Machine-learning estimates, not calculations

[estimated r²SCAN+rVV10] P6/mmm NbAu2(10-10) on Pmmn Cu3Sn(100): ideal work of separation (W_sep) = 3.49 J m⁻²
[estimated r²SCAN+rVV10] Pd7Se4(100)/TaAs(001): ideal work of separation (W_sep) = 3.56 J m⁻²
[estimated r²SCAN+rVV10] Pm-3m CsBr(110) on C2/m MnPS3(001): ideal work of separation (W_sep) = 0.22 J m⁻²
[estimated r²SCAN+rVV10] CaAgP(10-10)/GeS2(001): ideal work of separation (W_sep) = 0.69 J m⁻²
[estimated r²SCAN+rVV10] Fm-3m TaC(100) on P42/nmc ZrO2(001) (remark: this method failed a lab check: work of separation): ideal work of separation (W_sep) = 1.91 J m⁻²
[estimated r²SCAN+rVV10] TmIn3(110)/BaAg2(011): ideal work of separation (W_sep) = 1.38 J m⁻²
[estimated r²SCAN+rVV10] Ac(111)/tetragonal BaTiO3(100) (remark: this method failed a lab check: work of separation): ideal work of separation (W_sep) = 2.34 J m⁻²
[estimated r²SCAN+rVV10] LaPb3(110)/RbBr(100) (remark: this method failed a lab check: work of separation): ideal work of separation (W_sep) = 0.4 J m⁻²
[estimated r²SCAN+rVV10] CrO2(110)/CuScS2(11-20) (remark: this method failed a lab check: work of separation): ideal work of separation (W_sep) = 1.6 J m⁻²
[estimated r²SCAN+rVV10] F-43m CdTe(111)B on F-43m InSb(111)A: ideal work of separation (W_sep) = 1.09 J m⁻²
[estimated r²SCAN+rVV10] HgIn(01-12)/YH2(111): ideal work of separation (W_sep) = 1.28 J m⁻²
[estimated r²SCAN+rVV10] MoSi2(101)/TiAl(101): ideal work of separation (W_sep) = 3.4 J m⁻²